Formula & Symmetry & Case & Theory & Remark & Result \\
\hline
Cd2Zn7Al2Se6S6 & No. 166 & - & ML-r2SCAN+rVV10 & - & E_f -0.87 eV/atom \\
CdLi2GeSe2S2 & No. 156 & - & ML-HSE06 & - & predicted band-gap energy 0.88 eV \\
crystalline TiW on amorphous ZrO2 & - & - & ML-r2SCAN & a learned potential made the glass & unrelaxed work of separation 4.10 J m-2 \\
SrSn0.25Ti0.75O3/K0.5Na0.5TaO3 heterojunction, pseudomorphic on KTaO3(001) & - & - & an ML model of a dielectric-dependent hybrid + SOC & this method failed a lab check & valence band lineup (SrSn0.25Ti0.75O3 measured from K0.5Na0.5TaO3) 0.15 eV \\
Na3TaO4 & I-43m & (100) surface, from the bulk band edges & ML-r2SCAN & - & E_vac − E_VBM 5.49 eV \\
TaLaO4 & No. 14 & hydrogen interstitial & an ML model of the study of a defect (r2SCAN, against HSE06's band edges) & further charges may be stable & E_form (mid-gap Fermi level, growth conditions favoring the defect) 0.13 eV \\
non-crystalline Ge20Te29Se36S15 (at.%) & - & - & ML-r2SCAN+rVV10 & a learned potential made the glass & mass density ρ_m 4.40 g/cm³ \\
Ta2Bi2CaO9 & No. 36 & hydrogen interstitial, growth conditions giving the lowest defect formation energy & ML-r2SCAN with HSE06 band edges & further charges may be stable & E_form (E_F at midgap) 0.08 eV \\